Rough figures, taken from calculations and perturbed at random.

With exchange and correlation described by approximate r2SCAN meta-GGA, the E<sub>f</sub>^vac for Ta migration by the vacancy mechanism in Nb (Im-3m, bcc, on Nb's site, paired with a vacancy of Nb) is about 3.0 eV.
We report the approximate r2SCAN+rVV10 unrelaxed interfacial cleavage energy for a Sc(10-10) contact to ML antimonene (remark: the sheet didn't stay whole) as about 6.12 J m-2.
The short answer is that the approximate HSE06 hybrid DFT pair binding energy for Fermi level at the host's own trapped hole's level (positive if bound) for a substitutional Ca impurity at the Zr site neighboring a substitutional Ca impurity at the Zr site in baddeleyite (ZrO<sub>2</sub>) (remark: the host may rearrange around Ca_Zr–Ca_Zr(+1); a lower state of Ca_Zr–Ca_Zr(+1) may be missing; the host may rearrange around Ca_Zr(0)) is 0.6 eV.
For the 2D heterostructure MoO<sub>3</sub>/Bi<sub>2</sub>Te<sub>2</sub>Se (remark: unreliable, as it has next to no gap; this method failed a lab check: barrier for holes), approximate r2SCAN+rVV10 with HSE06 band edges gives the hole barrier from Bi<sub>2</sub>Te<sub>2</sub>Se into MoO<sub>3</sub> as about 2.08 eV.
Property: pair binding energy for Fermi level at the valence band maximum (positive if bound); system: B on Si's site next to Sb on Si's site in zinc-blende SiGe (F-43m, an ordered alloy) (remark: B_Si(-1) can rearrange into a lower defect); approximate HSE06 hybrid DFT value: about -0.13 eV.
